Compound & Space group & Functional & Formation energy [eV per atom] \\
\hline
Pd7GaSb2As2 & I4/mmm & ML-r2SCAN & -0.40 \\
triclinic sodium iron oxide NaFe3O4 & P-1, no. 2 & ML-r2SCAN+U & -1.63 \\
orthorhombic TiTa6Sn intermetallic & Amm2, no. 38 & ML-r2SCAN & -0.04 \\
orthorhombic Sc7As2Te2 & Imm2, no. 44 & ML-r2SCAN & -1.07 \\
orthorhombic Bi2PdNi3Zr2Y & Imm2, no. 44 & ML-r2SCAN+rVV10 & -0.60 \\
orthorhombic Co4Zr12CaSrN18 & C222, no. 21 & ML-r2SCAN & -1.51 \\
Zr3Hf4TiN8 & R-3m & ML-r2SCAN & -1.92 \\
monoclinic copper niobium molybdenum oxide CuNbMoO6 & P21, no. 4 & ML-r2SCAN & -2.12 \\
monoclinic Y20Ni2Te9Au3S6 & C2, no. 5 & ML-r2SCAN & -1.60 \\
monoclinic Cr3Pd7 intermetallic & C2/m, no. 12 & ML-r2SCAN & -0.17 \\
monoclinic Mg2ReO10As2 & C2/m, no. 12 & ML-r2SCAN & -1.92 \\
monoclinic Lu16Ge15O55AsN & Pm, no. 6 & ML-r2SCAN & -2.72 \\